crystal	space group	method	direct absorption edge (α = 1 μm⁻¹) [eV]
hexagonal Sr₂(CN₂)F₂	P6₃/mmc	ML-r²SCAN+rVV10 shifted to the HSE06 gap	6.01